We used a machine-learned model to estimate what the named method would give for every value below; these are not calculations or measurements. Some random noise has been added.

For the neutral-interstitial binding energy of the vacancy-centred BV cluster in Si-I with titanium at an interstitial site attached, ML-estimated HSE06 hybrid DFT yields 3.80 eV.
Our ML-estimated HSE06 hybrid DFT estimate of the total binding energy (fully separated minus clustered, neutral charge states throughout) for a vacancy decorated with two N and one Zn on adjacent substitutional sites in α-Ge is 4.4 eV.
Question: For a Ga substitutional on Ge next to a Na substitutional on Si in zinc-blende Si0.5Ge0.5 (modeled as an ordered alloy), what is the E_bind (neutral pair from neutral constituents, positive means attraction) in ML-estimated HSE06 hybrid DFT? Answer: 1.3 eV.
[ML-estimated HSE06 hybrid DFT] The total cluster binding energy for a complex of one vacancy and two Sn and one Al on adjoining lattice sites in diamond cubic Si (No. 227) (remark: all defects neutral) is about 3.0 eV.
The ML-estimated HSE06 hybrid DFT prediction for the stepwise interstitial binding energy of a vacancy with one Be on neighbouring lattice sites in α-germanium after capturing interstitial lithium (remark: all defects neutral) is 2.12 eV.
Property: trapping energy (energy released when the neutral cluster binds one more neutral interstitial); system: a single copper interstitial bound to a vacancy with four Mg on neighbouring lattice sites in Si; ML-estimated HSE06 hybrid DFT value: 2.40 eV.
Here the pair binding energy for neutral defects (positive = bound) for a defect pair of cobalt substituting for silicon and an interstitial ruthenium atom in zinc-blende SiGe (an ordered alloy) is given by ML-estimated HSE06 hybrid DFT as 1.48 eV.
